Output of a DFT surrogate for possibly hypothetical materials.

| crystal | space group | theory | reflectance (633 nm) [%] |
|---|---|---|---|
| hexagonal ordered Sr3La3Al0.4In1.6 | P-6 | ML-r²SCAN | 60 |
| orthorhombic CaAgPd | Imm2 | ML-r²SCAN | 57 |